Estimated by a model fitted to DFT

Fd-3m LiGa(100) on Pnma YCuS2(100) by ML-predicted r²SCAN+rVV10 (remark: this method failed a lab check: work of separation) => W_sep 0.85 J/m2
bcc W (100) grown on Tm (0001) by ML-predicted r²SCAN+rVV10 => W_sep 3.93 J/m2
AuZn (110) grown on TiB₂ (101̄2) by ML-predicted r²SCAN+rVV10 => W_sep 2.86 J/m2
P4/nmm PaAs2(001) on Fm-3m Fe3Al(100) by ML-predicted r²SCAN+rVV10 => W_sep 3.76 J/m2
PdAs₂ (100) grown on ZnTiO₃ (0001) by ML-predicted r²SCAN+rVV10 (remark: this method failed a lab check: work of separation) => W_sep 0.68 J/m2
Al (111) grown on BaCu₂O₂ (100) by ML-predicted r²SCAN+rVV10 (remark: this method failed a lab check: work of separation) => W_sep 1.23 J/m2
NbSb₂ (201̄) grown on NbB₂ (101̄1) by ML-predicted r²SCAN+rVV10 => W_sep 1.68 J/m2
VIr₃ (111) grown on PbF₂ (111) by ML-predicted r²SCAN+rVV10 (remark: this method failed a lab check: work of separation) => W_sep 1.11 J/m2
Cr (110) grown on Co₂MnGa (100) by ML-predicted r²SCAN+rVV10 => W_sep 4.66 J/m2
SiO₂ (100) (I4̄2d) grown on SrTe (100) by ML-predicted r²SCAN+rVV10 => W_sep 1.33 J/m2
Ni (110) grown on PtGeSe (100) by ML-predicted r²SCAN+rVV10 (remark: this method failed a lab check: work of separation) => W_sep 2.6 J/m2
Pd (110) grown on Ar (111) by ML-predicted r²SCAN+rVV10 (remark: this method failed a lab check: work of separation) => W_sep 0.21 J/m2
PaIr₃ (100) grown on TiRu (100) by ML-predicted r²SCAN+rVV10 => W_sep 6.09 J/m2
Fd-3m LaPt2(100) on P4/mmm CuAu(101) by ML-predicted r²SCAN+rVV10 => W_sep 2.54 J/m2
Im-3m Ta(110) on R-3m RbSmS2(0001) by ML-predicted r²SCAN+rVV10 (remark: this method failed a lab check: work of separation) => W_sep 0.29 J/m2
P-3m1 ZrSe2(0001) on R-3c Ba3W2O9(01-12) by ML-predicted r²SCAN+rVV10 => W_sep 0.27 J/m2
TiRe (100) grown on W₂C (111) by ML-predicted r²SCAN+rVV10 => W_sep 6.19 J/m2
Fd-3m ZrW2(110) on Pm-3m Sc3InN(110) by ML-predicted r²SCAN+rVV10 => W_sep 3 J/m2
ScPt₃ (100) grown on MgPd (110) by ML-predicted r²SCAN+rVV10 => W_sep 3.25 J/m2
NbP (101) grown on TiAlN₂ (001) [rock salt (100)] by ML-predicted r²SCAN+rVV10 => W_sep 2.27 J/m2
Ta₃Al₂C (100) grown on Co₂Si (100) by ML-predicted r²SCAN+rVV10 => W_sep 5.83 J/m2
I4/mmm WSi2(110) on F-43m ZnS(110) by ML-predicted r²SCAN+rVV10 (remark: this method failed a lab check: work of separation) => W_sep 1.21 J/m2
P63/mmc PtSn(10-10) on Pm-3m HoRh(110) by ML-predicted r²SCAN+rVV10 => W_sep 2.33 J/m2
CoSn₂ (110) grown on Hf₃Te₂ (001) by ML-predicted r²SCAN+rVV10 => W_sep 0.43 J/m2
P4/mmm MnPt(001) on Pnma SrRuO3(010) by ML-predicted r²SCAN+rVV10 => W_sep 4.89 J/m2
Fm-3m Cu(111) on P4/nmm SrHCl(001) by ML-predicted r²SCAN+rVV10 (remark: this method failed a lab check: work of separation) => W_sep 0.41 J/m2
Ba₃P₂O₈ (0001) grown on rhombohedral MoS₂ (0001) by ML-predicted r²SCAN+rVV10 => W_sep 0.3 J/m2
ZrRh₃ (100) grown on ZnGa₂Se₄ (100) by ML-predicted r²SCAN+rVV10 (remark: this method failed a lab check: work of separation) => W_sep 2.39 J/m2
HfIr₃ (111) grown on Be (0001) by ML-predicted r²SCAN+rVV10 => W_sep 4.72 J/m2
F-43m ZnSe(100) on Fd-3m MgIn2S4(100) by ML-predicted r²SCAN+rVV10 => W_sep 1.37 J/m2
RbSmS₂ (0001) grown on GaSb (111)B by ML-predicted r²SCAN+rVV10 => W_sep 0.57 J/m2
PdSb₂ (100) grown on V₃S (110) by ML-predicted r²SCAN+rVV10 => W_sep 1.83 J/m2